Values estimated by a neural network for real and hypothetical materials (not simulated directly)

We ran ML-r2SCAN+rVV10 on a cubic Li2Te(111)/orthorhombic MgB7(001) junction and found that its interface dipole (ID) is -1.41 eV.